Learned estimates of DFT results for possibly hypothetical materials (not first-principles results):

[ML-r²SCAN+U+rVV10] K2WCl6 in C2/m, (110) surface, from the bulk band edges: valence band maximum below the vacuum level = 6.0 eV
[ML-r2SCAN] sodium indium sulfide NaIn3S5 in C2/m, (010) surface plane, from the bulk band edges: valence band maximum below the vacuum level = 6.2 eV
[ML-HSE06] Ba2InYSe5 in Cmc21, (010) surface, from the bulk band edges: valence band maximum below the vacuum level = 6.4 eV
[ML-HSE06] TiYO3Br in C2/m, (001) surface plane, from the bulk band edges: valence band maximum below the vacuum level = 8.2 eV
[ML-r²SCAN+rVV10] manganese indium aluminum sulfide MnInAlS4 in I-4, (100) surface plane, from the bulk band edges: valence band maximum below the vacuum level = 7.2 eV
[ML-HSE06] AlMg3Sr3Na3SbP5 in Pc, (100) surface plane, from the bulk band edges: valence band maximum below the vacuum level = 3.4 eV
[ML-HSE06] BeSiAsSb in Cc, (010) surface plane, from the bulk band edges: valence band maximum below the vacuum level = 5.1 eV
[ML-r2SCAN] LuAsO4 in I41/amd, (110) surface, from the bulk band edges: valence band maximum below the vacuum level = 8.6 eV
[ML-HSE06] As2SeTe2 in Imm2, (152) surface, from the bulk band edges: valence band maximum below the vacuum level = 5.1 eV
[ML-HSE06] CaTa2O11As2 in R-3m, (01-18) surface plane, from the bulk band edges: valence band maximum below the vacuum level = 9.1 eV
[ML-HSE06] HgPSe2 in Pnma, (100) surface plane, from the bulk band edges: valence band maximum below the vacuum level = 5.7 eV
[ML-HSE06] nickel manganese oxide NiMnO2 in P63/mmc, (11-20) surface plane, from the bulk band edges: valence band maximum below the vacuum level = 5.2 eV
[ML-r2SCAN] Na6BaTi8O20 in R-3, (11-20) surface, from the bulk band edges: valence band maximum below the vacuum level = 5.5 eV
[ML-HSE06] lead tantalum oxide Pb2Ta2O7 in Ima2, (110) surface plane, from the bulk band edges: valence band maximum below the vacuum level = 6.4 eV
[ML-HSE06] rubidium aluminum phosphide Rb3AlP2 in P21/c, (001) surface plane, from the bulk band edges: valence band maximum below the vacuum level = 2.3 eV
[ML-r2SCAN] CaYO4B in Pnma, (110) surface plane, from the bulk band edges: valence band maximum below the vacuum level = 5.6 eV